{"compound": "Li3O", "space_group": "No. 162", "system": "(11-21) surface plane", "method": "ML-r²SCAN", "specific surface energy [J m-2]": 0.48}
{"compound": "non-crystalline Se-Ge-S (32 at.% Ge and 27 at.% S, balance Se)", "method": "ML-r²SCAN with HSE06's shift", "remark": "a learned potential made the glass; this method failed a lab check", "estimated Tauc gap energy E_T [eV]": 1.77}
{"compound": "Ca6La3Pt6Se13", "space_group": "No. 21", "method": "ML-r²SCAN+rVV10", "E_f [eV atom⁻¹]": -1.59}
{"compound": "Pb3MgSeS3", "space_group": "I-43m", "method": "ML-r²SCAN+rVV10", "compression modulus [GPa]": 53}
{"compound": "Zn4As6N12S", "space_group": "No. 217", "system": "S antisite on the Zn site", "method": "ML-r²SCAN with HSE06 band edges", "remark": "further charges may be stable", "E(+/0) - E_VBM [eV]": 1.33}
{"compound": "NaTaO3/PbZr0.25Ti0.75O3 interface (substrate: BiScO3(001))", "method": "an ML model of a dielectric-dependent hybrid + SOC", "remark": "this method failed a lab check", "conduction-band offset (PbZr0.25Ti0.75O3 minus NaTaO3) [eV]": -0.55}
{"compound": "NaScB2O5", "space_group": "No. 14", "method": "ML-r²SCAN", "electron effective mass m* [mₑ]": 7.7}
{"compound": "HgMgTe (25% Hg)/CdSTe (37.5% Te) interface (substrate: MgS0.25Te0.75(001))", "method": "ML-HSE06 + SOC", "remark": "this method failed a lab check", "valence-band offset (Hg0.25Mg0.75Te minus CdS0.625Te0.375) [eV]": 0.16}
{"compound": "Ta2Co13", "space_group": "No. 64", "method": "ML-r²SCAN", "estimated VBM–CBM gap [eV]": 0.00}
{"compound": "WIr on top of InGaAs2(001)", "method": "ML-r²SCAN", "areal energy density of the interface [J m-2]": 1.32}
{"compound": "ordered Zr0.5Ti1.5As", "space_group": "No. 107", "method": "ML-r²SCAN", "bare plasma frequency ω_pl [eV]": 3.35}
{"compound": "TlAgTe(001) [Pnma] covered by V2GaC(0001) [P6_3/mmc]", "method": "ML-r²SCAN+rVV10", "remark": "this method failed a lab check", "work of separation (WoS) [J m-2]": 2.61}
{"compound": "BaSr12Mg3", "space_group": "No. 97", "method": "ML-optB86b-vdW", "estimated VBM–CBM gap [eV]": 0.00}
{"compound": "β-silicon nitride-structured Si3N4(10−10) with a Sn(100) overlayer", "method": "ML-r²SCAN+rVV10 with HSE06 band edges", "n-type barrier height [eV]": 3.48}
{"compound": "Sc2MoO6", "space_group": "P2/c", "system": "Cl on O's site", "method": "ML-r²SCAN with HSE06 band edges", "remark": "further charges may be stable", "E(+/0) - E_VBM [eV]": 3.09}
{"compound": "NiMn4Si2", "space_group": "No. 166", "method": "ML-r²SCAN", "shear modulus of elasticity [GPa]": 65}
{"compound": "non-crystalline silicon boron hafnium oxide (Si0.61B0.31Hf0.08O1.845)", "method": "ML-r²SCAN with HSE06's shift", "remark": "a learned potential made the glass; this method failed a lab check", "estimated Tauc gap energy E_T [eV]": 6.87}
{"compound": "Pb3Ca on amorphous HfO2", "method": "ML-r²SCAN", "remark": "a learned potential made the glass", "unrelaxed W_ad [J m-2]": 1.59}
{"compound": "Mg6Ge2Si", "space_group": "No. 71", "method": "ML-r²SCAN", "ε(0)": 19.9}
{"compound": "GaN channel with an a-Sc0.7Sr0.3O1.24N0.31 dielectric", "method": "ML-r²SCAN with hybrid band edges", "remark": "a learned potential made the glass; this method failed a lab check", "conduction-band offset (Sc0.7Sr0.3O1.24N0.31 minus GaN) [eV]": 1.60}
{"compound": "Tl2MnSnS4", "space_group": "No. 121", "method": "ML-r²SCAN", "optical permittivity ε_opt": 7.38}
{"compound": "TeO2", "space_group": "P43212", "system": "(104) surface", "method": "ML-r²SCAN", "specific surface energy [J m-2]": 0.43}
{"compound": "SnTeBr2", "space_group": "C2/c", "system": "Sb on Sn's site", "method": "an ML model of the study of a defect (r²SCAN+rVV10, against HSE06's band edges, with one trapped carrier's self-interaction removed)", "remark": "further charges may be stable", "ΔE_f of the defect at midgap under optimal growth conditions for its formation [eV]": 0.43}
{"compound": "NbCr2 on top of SiGe(100)", "method": "ML-r²SCAN with HSE06 band edges", "remark": "this method failed a lab check", "n-type barrier height [eV]": 0.59}
{"compound": "Cu2CdSnS4", "space_group": "No. 121", "system": "paired Cd-on-Cu and Cu-on-Cd antisites, charge: 0", "method": "ML-r²SCAN", "formation energy of a close antisite pair [eV]": 0.26}
{"compound": "InSe(0001) [R3m] covered by Ga2AsP(001) [P-4m2] [zincblende (100)]", "method": "ML-r²SCAN+rVV10", "remark": "this method failed a lab check", "work of separation (WoS) [J m-2]": 0.34}
{"compound": "LiCu3Au2", "space_group": "F222", "method": "ML-r²SCAN", "estimated VBM–CBM gap [eV]": 0.00}
{"compound": "TaN(100)/Bi2Se3 monolayer contact", "method": "ML-r²SCAN+rVV10", "work per unit area to rigidly separate the interface [J m-2]": 2.72}
{"compound": "non-crystalline boron silicon phosphorus oxide (B0.53Si0.38P0.09O1.78)", "method": "ML-r²SCAN+rVV10", "remark": "a learned potential made the glass", "Young's modulus [GPa]": 38.6}
{"compound": "Sr3GeO(100) [Pnma] covered by Sb(0001) [R-3m]", "method": "ML-r²SCAN+rVV10", "remark": "this method failed a lab check", "work of separation (WoS) [J m-2]": 0.88}
{"compound": "Pb3Bi2Te6", "space_group": "No. 70", "system": "(103) surface plane", "method": "ML-r²SCAN+rVV10", "IP [eV]": 4.91}
{"compound": "Sr2SnSe4", "space_group": "No. 65", "system": "(201) surface plane", "method": "ML-r²SCAN+rVV10", "IP [eV]": 5.08}